a-Al2O3–Mn interface
functional: ML-r²SCAN
remark: a learned potential made the glass
work of separation with slabs frozen at the interface geometry: 2.2 J/m^2

VZrO4 in C2/m
functional: ML-HSE06
high-frequency dielectric constant: 4.3